Estimated by a model fitted to DFT

{"formula": "LaB6(111)/Ti2AlN(0001) interface", "xc": "ML-r2SCAN+rVV10", "work of separation [J/m²]": 4}
{"formula": "Al(100)/TaAs(101) interface", "xc": "ML-r2SCAN+rVV10", "work of separation [J/m²]": 2.5}